Approximate values: calculated results with some random noise added.

Question: For substitutional Si on the Ga or In site at the In0.5Ga0.5P/GaAs(001) heterointerface (1.56×10¹⁴/cm²), what is the relative energy when substituting for Ga in the first In0.5Ga0.5P atomic layer (main interface site = 0) in approximate HSE06? Answer: 0.13 eV.
The predicted grain boundary segregation free energy for K in Au at 650 K, using approximate r2SCAN, is about -0.9 eV.
The n-type SBH for single-layer h-BN on a Co(0001) electrode, according to approximate r2SCAN+rVV10 with HSE06 band edges, is 2.23 eV.
In the case of substitutional Zn on the Al or In site at the In0.5Al0.5As/InP(001) heterointerface (1.43×10¹⁴/cm²), the impurity segregation energy (interface minus bulk InP) from approximate r2SCAN is -0.08 eV.
Checked the approximate HSE06 E_bind for neutral defects (positive = bound) for the (Ga_Zr + La_Zr) complex in monoclinic zirconium oxide (remark: the host may rearrange around Ga_Zr–La_Zr(0)) and got about 2.28 eV.
As for tetragonal Ba2ZrO4(001) with a tetragonal AlInP2(100) [zincblende (110)] overlayer, the conduction band offset ΔE_c (positive if lower in Ba2ZrO4) with approximate r2SCAN+rVV10 with HSE06 band edges comes out at about -0.8 eV.
This section concerns a Σ11(113) grain boundary in Co with P for its roomy atom, whose segregation energy normalised per defect in approximate r2SCAN is about -0.4 eV.
The conduction band offset ΔE_c (positive if lower in B6P) obtained with approximate r2SCAN+rVV10 with HSE06 band edges for rhombohedral B6P(01-12) with an orthorhombic InGaN2(100) [wurtzite (11-20)] overlayer is about -1.86 eV.
The table lists the approximate r2SCAN+rVV10 with HSE06 band edges conduction band offset ΔE_c (positive if lower in NaAlF4) for orthorhombic NaAlF4(010) with a cubic GaSb(110) overlayer as about -2.93 eV.
Note that the approximate r2SCAN+rVV10 with HSE06 band edges conduction band offset ΔE_c (positive if lower in Mo0.25W0.75Te2) for PtSeS on Mo0.25W0.75Te2 is about -0.98 eV.
With the approximate HSE06 + SOC functional, the conduction band offset ΔE_c (positive if lower in Al0.1875Ga0.8125Sb) for Ga0.8125Al0.1875Sb/In0.125Ga0.875As0.1875Sb0.8125 on GaSb(110) works out to -0.63 eV.
[approximate HSE06 + SOC] The change in electron Schottky barrier height for B for Si in the film (site 3, with 6 Ti and 1 Si as neighbours) at a contact of amorphous Ti0.50Si0.50 on Si, wide sample 8 is about 0.06 eV.
Our approximate r2SCAN estimate of the unrelaxed work of adhesion for a-HfO2 covered by crystalline Hf3Nb, interfacial oxygen 2 nm⁻² (remark: a learned potential made the glass) is 4.1 J/m^2.
Density functional theory with approximate HSE06 + SOC puts the energy of segregation from the bulk for Sn for Ge in plane 1 (site 3, with 3 Ti, 1 Ge and 2 Si as neighbours) at a contact of amorphous Ti0.62(Si,Ge)0.38 on Si0.5Ge0.5, sample 3 at 0.0 eV.
The approximate HSE06 prediction for the E_bind for neutral defects (positive = bound) of the (F_O + Li_Zn) complex in wurtzite zinc(II) oxide (P63mc) (remark: a level of Li_Zn(0) may be missing; Li_Zn probably holds its hole too weakly here) is 3.15 eV.
